Estimates from a network trained on simulations for possibly hypothetical materials

| Crystal | Space group | Case | Theory | Remark | Result |
|---|---|---|---|---|---|
| trigonal Mn3YK3O8 | P3 | - | ML-r2SCAN+U and HSE06 | - | static dielectric constant 11 |
| trigonal Zn2Ca3 (10-11) surface | P-3m1 | - | ML-r2SCAN+D4 | - | work function 2.8 eV |
| amorphous Hf72Lu28 oxide | - | - | ML-DFT-r2SCAN | a learned potential made the glass | static dielectric constant 18 |
| Sc10Zn2SiSe6S | I41/amd | - | ML-HSEsol | - | formation energy -1.5 eV/atom |
| BaGaSi | P21/c | - | ML-r2SCAN+rVV10 | - | predicted band gap 0.0 eV |
| orthorhombic zinc orthosilicate (Zn2SiO4) | Imma | - | ML-r2SCANh | - | static dielectric constant 12 |
| rhombohedral Rh6Rb11TlF36 | R3 | - | ML-DFT-r2SCAN | - | bulk modulus 25 GPa |
| Zn2In3Ag7 | R3m | Ag migration by the interstitial mechanism, path: the easiest | ML-r2SCAN on a learned potential's paths | - | migration barrier 0.1 eV |
| orthorhombic SnNa2BaS4 | Cmce | - | ML-r2SCAN+rVV10 | - | hole mass 1.4 m_e |
| triclinic Ni5V2Ba12O22 | P-1 | - | ML-r2SCAN+U | - | hole mass 11 m_e |
| ReRu | Pmma | (100) surface | ML-DFT-r2SCAN | - | work function 4.9 eV |
| film of rhombohedral LaAlO3(0001) on HgCdTe2(112) [zincblende (110)], coincidence cell 2 | - | - | ML-r2SCAN+rVV10 | this method failed a lab check | work of separation 0.5 J/m² |
| tetragonal Sr4As2Se | I-42d | - | ML-DFT-HSE06 | - | predicted band gap 2.1 eV |
| amorphous Mo59Sc36Hf5 oxide | - | - | ML-r2SCAN+rVV10 | a learned potential made the glass | Young's modulus 65 GPa |
| Pm-3m MgPd(110) on I-42d AgInS2(110) | - | - | ML-r2SCAN+rVV10 with HSE06 band edges | this method failed a lab check | electron barrier -0.1 eV |
| interface of NaSbO3 with PbTi0.75Ge0.25O3, (001) orientation, at the in-plane lattice constant of NdScO3 | - | - | an ML model of a dielectric-dependent hybrid + SOC | this method failed a lab check | electron barrier from the first layer into the second 1.3 eV |